ML-r2SCAN meta-GGA gives O6Sr2TaY in I4/m, #87 (remark: without LO-TO splitting) a highest zone-center phonon frequency of 817 cm⁻¹.
ML-r2SCAN+rVV10 gives I4/mmm TaNi2(001) on Fd-3m Si(111) (remark: this method failed a lab check) a work of separation of 3.9 J/m².
ML-r2SCAN meta-GGA predicts that a neutral vacant tellurium site in La5LiTe4 in I4/m, #87 (Te-rich conditions) has a formation energy of 4.5 eV.
an ML model of a dielectric-dependent hybrid with spin–orbit coupling predicts that PbSnO3/PbZrO3 on SrHf0.75Ti0.25O3(001) (remark: this method failed a lab check) has a hole barrier from the first layer into the second of -0.3 eV.
ML-PBE0 gives BBeLiO3 in P-1, #2 a static dielectric constant of 5.9.
ML-r2SCAN, quasi-harmonic to first order predicts that CaCdGe in P4/nmm has a mean linear thermal expansion at 300 K by r2SCAN of 18 10⁻⁶/K.
ML-r2SCAN, from the Fermi surface gives ScTe6Th in Amm2, #38 a mean plasma frequency of 5.6 eV.
ML-optB86b-vdW predicts that Tl2CdIn2Te7 in P-3m1 has an estimated band gap of 0.0 eV.